These calculated values have been blurred a little, so none is exact

Calculations on Li_i migration in rutile germanium oxide [P4_2/mnm] (1+ charge state) with approximate r2SCAN yield a migration energy along [0 0 1] of 0.05 eV.
Calculations on P_i migration in fluorite-type calcium difluoride [Fm-3m] (5+ charge state) with approximate r2SCAN (remark: 7 of the search's elastic bands or relaxations gave no result, which could hide a lower path; In r2SCAN a form with the displaced host atom further from the guest, or the host further rearranged, lies up to 0.1 eV below the lowest compact form; In r2SCAN the search met a form with two or more host atoms on other elements' sites, 2.6 eV under the path's top) yield an Em (3D) of 2.86 eV.
With approximate r2SCAN, we obtain for Hf migration by the interstitial mechanism in ZnSe [F-43m] (zinc-blende, charge +4) (remark: In r2SCAN a form with the displaced host atom further from the guest, or the host further rearranged, lies up to 0.1 eV below the lowest compact form) an Em (3D) of 1.25 eV.